Be4TiN4 (Cmcm)
functional: ML-r²SCAN
electronic part of the relative permittivity at the r²SCAN level: 5.96

Al2Sr2SiO7 (Cmm2), oxygen vacancy (V_O) diffusion, ion charge: -2, path: the easiest
functional: ML-r²SCAN on a learned potential's paths
diffusion energy barrier: 0.93 eV

HfAlSc2BeN5 (P3m1)
functional: ML-r²SCAN
G: 120 GPa

FrSrPuCl6 (P213)
functional: ML-r²SCAN+U
estimated energy band gap: 1.97 eV

Fe2Zn3MnF12 (Cmc2_1)
functional: ML-r²SCAN+U+rVV10
heat of formation: -2.60 eV per atom

CuAl3As2Se2 (P-4m2), Fe on Cu's site
functional: ML-r²SCAN with HSE06 band edges
remark: further charges may be stable
(0/1+) donor level above the valence band: 1.28 eV

monolayer GeS on WSi2(110)
functional: ML-r²SCAN+rVV10
unrelaxed W_sep: 1.59 J/m²

Ni9Mn2Nb (P4/mmm)
functional: ML-r²SCAN, quasi-harmonic to first order
average linear CTE at 300 K (r2SCAN): 10.5 ×10⁻⁶ K⁻¹

I4mm BaSrTi2O6(100) [perovskite (110)] on Cmcm AgCuS(010)
functional: ML-r²SCAN+rVV10
remark: this method failed a lab check
work of separation (WoS): 0.75 J/m²

Bi4ScYCl2O8 (P4/mmm)
functional: ML-r²SCAN
isotropic average of the lattice thermal conductivity tensor at 300 K without isotopic disorder (phonon Boltzmann equation, r2SCAN meta-GGA): 5.0 W/m-K

wurtz-stannite CdAg2GeS4, silver vacancy (VAg), growth conditions giving the lowest defect formation energy
functional: ML-r²SCAN with HSE06 band edges
remark: further charges may be stable
defect formation energy E^f for a mid-gap Fermi level: 0.25 eV

Hf5Si3 on GaN(000-1)
functional: ML-r²SCAN with HSE06 band edges
remark: this method failed a lab check
Schottky barrier Φn: 0.70 eV